Rough figures, taken from calculations and perturbed at random

Q: What does approximate HSE06 give for the nearest-neighbour pair of Al substituting for Ti and a single N atom replacing O in anatase TiO2 (space group I41/amd)?
A: The transition level above valence band (+1/-2) is 2.41 eV.

Task: estimate the approximate HSE06 result for the nearest-neighbour pair of a vacancy left by a missing Si atom and an interstitial H atom in zircon-type ZrSiO4 (remark: the host may rearrange around v_Si–H_i(+1); the host may rearrange around v_Si–H_i(0)).
Answer: +1/0 thermodynamic level below the CBM 4.88 eV

Task: estimate the approximate HSE06 result for the Sn_In-H_i pair in bixbyite In2O3.
Answer: energy released by the reaction Sn_In(+1) + H_i(+1) → Sn_In–H_i(+2) -0.35 eV

Q: What does approximate HSE06 give for the P_Ge substitutional defect and P occupying one Ge site on neighbouring sites in α-quartz GeO2 (space group P3121)?
A: The association energy for P_Ge(+1) + P_Ge(+1) → P_Ge–P_Ge(+2) is -1.29 eV.

Task: estimate the approximate HSE06 result for the 1NN complex of an empty O lattice site with the Si-on-Ga substitution in InGaZnO4 (space group P2/m) (an ordered alloy).
Answer: binding energy for all-neutral constituents -0.02 eV

Task: estimate the approximate HSE06 result for a complex of In on the Ga site and an extra, interstitial Li atom in β-Ga2O3.
Answer: binding energy for In_Ga(0) + Li_i(+1) → In_Ga–Li_i(+1) -0.27 eV

Task: estimate the approximate HSE06 result for a complex of strontium on the hafnium site and a H_i interstitial in HfZrO4 (space group Pc) (an ordered alloy).
Answer: binding energy associated with Sr_Hf(-2) + H_i(+1) → Sr_Hf–H_i(-1) 0.59 eV

Q: What does approximate r2SCAN give for the interstitial H atom in TiSi2 (space group Fddd) (C54)?
A: The migration barrier (along [1 1 0]) is 0.09 eV.